Machine-learning estimates, not calculations

[ML-hybrid DFT (HSE06)] wurtzite BeO (P63mc), Si on O's site next to interstitial Li: pairing energy (positive = bound) for Si_{O}[6+] + Li_{i}[+] -> (Si_{O}-Li_{i})[7+] = -2.45 eV
[ML-predicted hybrid DFT (HSE06)] hexagonal BN, Ca_{B}-Ca_{B} pair: pairing energy (positive = bound) for Ca_{B}[-] + Ca_{B}[0] -> (Ca_{B}-Ca_{B})[-] = 1.3 eV
[ML-estimated hybrid DFT (HSE06)] monoclinic HfO2, Ba_{Hf}-V_{Hf} pair: pairing energy (positive = bound) for Ba_{Hf}[2-] + V_{Hf}[0] -> (Ba_{Hf}-V_{Hf})[2-] = 2.23 eV
[ML-predicted hybrid DFT (HSE06)] cuprite Cu2O, Mo_{Cu}-Cl_{i} pair: pairing energy (positive = bound) for Mo_{Cu}[+] + Cl_{i}[-] -> (Mo_{Cu}-Cl_{i})[0] = 0.92 eV
[ML-hybrid DFT (HSE06)] B1 MgO, Li_{Mg}-C_{i} pair: pairing energy (positive = bound) for Li_{Mg}[-] + C_{i}[-] -> (Li_{Mg}-C_{i})[2-] = -0.07 eV
[ML-estimated hybrid DFT (HSE06)] alpha-Al2O3 (R-3c), Fe_{Al}-Te_{O} pair: pairing energy (positive = bound) for Fermi energy at the conduction band edge = 0.96 eV
[ML-estimated hybrid DFT (HSE06)] β-Si3N4 (P63/m), P on Si's site next to Te on N's site: pairing energy (positive = bound) for P_{Si}[+] + Te_{N}[+] -> (P_{Si}-Te_{N})[2+] = -0.35 eV
[surrogate hybrid DFT (HSE06)] monoclinic Ga2O3, In_{Ga}-Zn_{Ga} pair: pairing energy (positive = bound) for In_{Ga}[0] + Zn_{Ga}[+] -> (In_{Ga}-Zn_{Ga})[+] = 0.01 eV
[ML-hybrid DFT (HSE06)] 2H-WS2 (P63/mmc), interstitial Cr next to interstitial Na: pairing energy (positive = bound) for Cr_{i}[+] + Na_{i}[+] -> (Cr_{i}-Na_{i})[2+] = -0.31 eV
[surrogate hybrid DFT (HSE06)] wurtzite GaN (P63mc), interstitial Ga next to interstitial N: pairing energy (positive = bound) for neutral pair from neutral constituents = 3.03 eV
[ML-hybrid DFT (HSE06)] hafnon (HfSiO4), Al_{Si}-Ta_{Hf} pair: pairing energy (positive = bound) for neutral pair from neutral constituents = 4.75 eV
[ML-hybrid DFT (HSE06)] zinc-blende Si0.5Ge0.5, C_{Si}-Sc_{Si} pair, long-range-ordered alloy: pairing energy (positive = bound) for C_{Si}[0] + Sc_{Si}[-] -> (C_{Si}-Sc_{Si})[-] = 0.24 eV
[ML-predicted hybrid DFT (HSE06)] zinc-blende GaAs (F-43m), Te_{As}-Be_{i} pair: pairing energy (positive = bound) for Fermi energy at the valence band edge = -0.81 eV
[surrogate hybrid DFT (HSE06)] monoclinic ZrO2 (P21/c), Cd on Zr's site next to N on O's site: pairing energy (positive = bound) for neutral pair from neutral constituents = 3.17 eV
[surrogate hybrid DFT (HSE06)] rutile TiO2 (P42/mnm), Ge on Ti's site next to interstitial F: pairing energy (positive = bound) for Ge_{Ti}[0] + F_{i}[0] -> (Ge_{Ti}-F_{i})[0] = -0.06 eV
[surrogate hybrid DFT (HSE06)] diamond cubic Si (Fd-3m), As on Si's site next to interstitial K: pairing energy (positive = bound) for As_{Si}[+] + K_{i}[+] -> (As_{Si}-K_{i})[2+] = -0.39 eV
[ML-predicted hybrid DFT (HSE06)] diamond-cubic Ge (Fd-3m), Be on Ge's site next to S on Ge's site: pairing energy (positive = bound) for Be_{Ge}[2-] + S_{Ge}[2+] -> (Be_{Ge}-S_{Ge})[0] = 1.41 eV
[ML-hybrid DFT (HSE06)] 2H-MoS2, Lu_{Mo}-Cr_{i} pair: pairing energy (positive = bound) for Fermi energy at mid-gap = 1.02 eV
[ML-hybrid DFT (HSE06)] cubic BAs (F-43m), C on As's site next to O on As's site: pairing energy (positive = bound) for Fermi energy at the valence band edge = 0.68 eV
[ML-predicted hybrid DFT (HSE06)] wurtzite ZnO (P63mc), Na_{Zn}-Zr_{Zn} pair: pairing energy (positive = bound) for neutral pair from neutral constituents = 3.59 eV
[estimated hybrid DFT (HSE06)] α-quartz SiO2 (P3221), vacancy of Si next to interstitial K: pairing energy (positive = bound) for V_{Si}[-] + K_{i}[+] -> (V_{Si}-K_{i})[0] = 3.41 eV
[surrogate hybrid DFT (HSE06)] cubic Y2O3 (Ia-3), Ga_{Y}-N_{O} pair: pairing energy (positive = bound) for Ga_{Y}[0] + N_{O}[2+] -> (Ga_{Y}-N_{O})[2+] = 1.5 eV
[ML-predicted hybrid DFT (HSE06)] ZrSiO4 (I41/amd), In on Zr's site next to Mg on Si's site: pairing energy (positive = bound) for In_{Zr}[-] + Mg_{Si}[2-] -> (In_{Zr}-Mg_{Si})[3-] = -0.65 eV
[ML-hybrid DFT (HSE06)] cubic CaF2 (Fm-3m), P_{F}-V_{F} pair: pairing energy (positive = bound) for neutral pair from neutral constituents = 4.14 eV